Approximate values from a learned model for known or invented materials (not first-principles results):

With ML-r2SCAN+U+rVV10, we obtain for the (100) surface of ZnCr2O7 (space group C2/c) an ionization potential (IP) of 8.78 eV.
Calculations on a (120)-oriented surface of tetragonal cadmium zinc telluride (CdZn4Te5) (space group I-4, No. 82) with ML-r2SCAN meta-GGA yield an ionization potential (IP) of 5.44 eV.
With ML-r2SCAN+rVV10, we obtain for an orthorhombic Cd2ZnTe2Se(530) slab (space group Cmc2_1, No. 36) an ionization potential (IP) of 5.69 eV.
With ML-r2SCAN+rVV10, we obtain for a (001)-oriented surface of tetragonal aluminum bismuth arsenide (Al2BiAs) (space group P-4m2, No. 115) an ionization potential (IP) of 5.07 eV.
Calculations on a (110)-oriented surface of orthorhombic magnesium zirconium oxide (MgZr2O5) (space group Cmcm, No. 63) with ML-r2SCAN meta-GGA yield an ionization potential (IP) of 6.73 eV.
Calculations on a triclinic Cs3Ga3OSe4S(100) slab (space group P-1, No. 2) with ML-r2SCAN meta-GGA yield an ionization potential (IP) of 4.58 eV.
With ML-r2SCAN meta-GGA, we obtain for an orthorhombic CaBe4CN2(113) slab (space group Amm2, No. 38) an ionization potential (IP) of 3.44 eV.
Calculations on the (001) surface of Sr4CaO5 (space group I4/m) with ML-r2SCAN meta-GGA yield an ionization potential (IP) of 3.82 eV.